formula, space group, theory, result
ordered Mg₀.₅Zn₁.₅Ge, "C2/m, monoclinic", ML-r2SCAN meta-GGA, mean interband ε2 from 800 to 2500 nm 32.1
Sc₄TiPt₅, "P4/mmm, tetragonal", ML-r2SCAN meta-GGA, density 11.6 g/cm³